Rough figures, taken from calculations and perturbed at random

approximate hybrid DFT (HSE06) predicts that Lu on Hf's site next to interstitial F in monoclinic HfO2 [P21/c] (remark: Lu_Hf–F_i(0) can rearrange into a lower defect; the host may rearrange around Lu_Hf–F_i(0); the host may rearrange around Lu_Hf–F_i(-1); Lu_Hf–F_i can rearrange into a lower defect) has a (0/-) charge transition level above the VBM of 0.33 eV.